Formula, Method, Remark, Electron Schottky barrier [eV]
NdMg2(111) deposited on P(010), ML-r2SCAN+rVV10 with HSE06 band edges, this method failed a lab check; 4f levels left out, 0.3
NiSb2(101) deposited on CaGeN2(110), ML-r2SCAN+rVV10 with HSE06 band edges, this method failed a lab check, 2.3